Properties predicted by machine learning for real and hypothetical materials (not calculations)

ML-r²SCAN gives a (011) slab of YAM (Y₄Al₂O₉) (from the bulk band edges) an IP of 6.3 eV.

ML-HSE06 gives a (001) slab of monoclinic La₂O₂(SO₄) (space group C2/c) (from the bulk band edges) an IP of 6.2 eV.

ML-r²SCAN gives a (100) slab of melilite-type Ca₂ZnGe₂O₇ (from the bulk band edges) an IP of 7.5 eV.

ML-r²SCAN predicts that a (010) slab of monoclinic BiVO₄ (space group P2₁/c) (from the bulk band edges) has an IP of 7.7 eV.

ML-HSE06 gives a (001) slab of triclinic NaLi₃Mo₆Se₆S₂ (space group P1) (from the bulk band edges) an IP of 4.2 eV.

ML-r²SCAN gives a (116) slab of tetragonal HoVO₄ (space group I4₁/amd) (from the bulk band edges) (remark: 4f levels left out) an IP of 7.9 eV.

ML-r²SCAN+rVV10 predicts that a (10-17) slab of rhombohedral CaCo₂O₄ (space group R-3m) (from the bulk band edges) has an IP of 4.8 eV.

ML-r²SCAN gives a (011) slab of triclinic CuTiF₆ (space group P-1) (from the bulk band edges) an IP of 8.3 eV.

ML-r²SCAN+U gives a (101) slab of triclinic HfZr₁₅O₃₂ (space group P1) (from the bulk band edges) an IP of 6.9 eV.

ML-HSE06 predicts that a (001) slab of orthorhombic Sm(SeO₃)F (space group Pnma) (from the bulk band edges) (remark: 4f levels left out) has an IP of 7.8 eV.

ML-HSE06 gives a (01-18) slab of rhombohedral Na₄CePu₃S₈ (space group R-3m) (from the bulk band edges) an IP of 4.7 eV.

ML-r²SCAN predicts that a (010) slab of orthorhombic LiSe₂ (space group Pnnm) (from the bulk band edges) has an IP of 5.2 eV.

ML-r²SCAN gives a (010) slab of monoclinic SrErMgTaO₆ (space group Pc) (from the bulk band edges) (remark: 4f levels left out) an IP of 7.0 eV.

ML-r²SCAN+rVV10 gives a (100) slab of cubic HgMg₇Se₈ (space group F-43m) (from the bulk band edges) an IP of 6.3 eV.

ML-r²SCAN predicts that a (010) slab of orthorhombic SnSi₃O₈ (space group Immm) (from the bulk band edges) has an IP of 8.2 eV.

ML-HSE06 gives a (001) slab of triclinic Y₄Ta₃NbSb₈Ir₃Rh₅ (space group P-1) (from the bulk band edges) an IP of 4.3 eV.